Machine-learning estimates, not calculations

ML-r2SCAN run on SiC in P63mc, Sr on interstitial sites, q = +2, 4H finished: diffusion barrier = 2.45 eV
surrogate HSE06 run on ZrO2 in P42/nmc, I on O moving with a neighbouring V_O with charge +3, tetragonal finished: migration barrier = 2.11 eV
estimated r2SCAN run on Sc2O3 in Ia-3, Zr on interstitial sites [+2], bixbyite finished: migration barrier = 2.19 eV
surrogate r2SCAN run on cuprite Cu2O in Pn-3m, interstitial vanadium diffusion, triply positive finished: migration barrier = 0.97 eV
surrogate r2SCAN run on rutile TiO2, Fe_Ti-V_Ti pair [-5] finished: long-range migration barrier = 1.61 eV
surrogate r2SCAN run on La2O3 in P-3m1, P on the O site paired with a O vacancy in charge state +1, hexagonal finished: diffusion barrier = 1.49 eV
ML-predicted r2SCAN run on bixbyite In2O3, Mo on interstitial sites with charge +3 finished: hopping barrier for long-range diffusion = 1.77 eV
ML-predicted r2SCAN run on AlAs in F-43m, diffusing W interstitials [+2], zinc-blende finished: kinetic barrier to long-range diffusion = 1.42 eV